ML-r²SCAN predicts that BiAuZn [No. 186] has an ε_2^inter(5 eV) of 4.99.
ML-r2SCAN shifted to the HSE06 gap gives La2Sn2O7 (lanthanum stannate) [No. 227] a direct absorption edge (α = 10 μm⁻¹) of 5.67 eV.
ML-r²SCAN predicts that KCaS2 [P63/mmc] has a magnetic moment of 0.000 Bohr magnetons per atom.
ML-r²SCAN gives Pd2Cr2V2MnSc6 [No. 47] a stiffness matrix element C12 of 58 GPa.